Machine-learning estimates, not calculations

crystal & method & work of separation [J/m²] \\
\hline
Os (0001)/LaMg3 (111) stack & surrogate r2SCAN+rVV10 & 3.32 \\
Ta2C (0001)/NbO (100) stack & surrogate r2SCAN+rVV10 & 4.47 \\